crystal, space group, functional, mean phonon frequency [cm^-1]
marcasite CrSb2, -, ML-r²SCAN, 146
Ba3 Ca1 O6 Rh1, R-3c, ML-r²SCAN, 264
Hf2 In7 N4 Zn21, Fm-3m, ML-r²SCAN, 164
Pd2 Sc1 Zn9, R-3m, ML-r²SCAN, 141